Estimates from a network trained on simulations for materials that may not exist (not simulated directly)

compound, space group, system, theory, remark, result
Pt₄Ag₄Mg, I4/mmm, -, ML-r2SCAN, -, hyperbolic spectral bandwidth Δ(ħω) 0.000 eV
SiMo₃Se₄S₄, P3m1, -, ML-r2SCAN+rVV10 and r2SCAN, -, maximum thickness-shear-mode (TSM) coupling coefficient k² 0.0 %
Na₄HCl₂F, P2/m, -, ML-r2SCAN+rVV10 shifted to the HSE06 gap, -, Δn(λ → ∞) 0.0126
NdBrCl₂, P2₁/m, -, ML-r2SCAN+rVV10, 4f moments left out, net magnetic moment μ 0.000 μB/atom
Zr₂ThTe, P4₂/n, -, ML-r2SCAN, -, ε_2 at 633 nm 23.7
PrMn4Al8, I4/mmm, -, ML-r2SCAN, -, ε_1 at 633 nm 1.3
RuSe2, Pa-3, -, ML-r2SCAN, -, Debye temp. (from avg. phonon frequency) 400 K
"amorphous Te-Sb-P (17 at.% Sb and 7 at.% P, balance Te)", -, -, ML-r2SCAN+rVV10, a learned potential made the glass, bond length (mean) 2.830 angstrom
Hg₃ScLa₂, P6₃/mmc, -, ML-r2SCAN, -, reflectivity for light of wavelength 650 nm 61.4 %
Pr3Y4Zn8AgPt3, R3m, -, ML-r2SCAN, -, lowest free-carrier plasma energy 2.17 eV
Sc3Ru2Zn, P4/mmm, -, ML-r2SCAN, -, "v_F,rms 5.54 ×10⁵ m/s"
Au₃Co₃O₄, I4mm, -, ML-r2SCAN, -, lowest free-carrier plasma energy 0.88 eV
RbInS₂O₈, R-3, -, ML-r2SCAN shifted to the HSE06 gap, -, threshold energy for direct absorption of 10 per micrometer 7.22 eV
RbSb2Se, C2/m, -, ML-HSE06, -, electronic polarizability α_e 26.3 Å³ per formula unit
Ru₅Sc₆As, Immm, -, ML-r2SCAN, -, T_D 375 K
FeBiS₃, C2/c, absolute temperature 300 K, ML-r2SCAN+U, -, frequency at 50% cumulative lattice thermal conductivity 35.8 cm^-1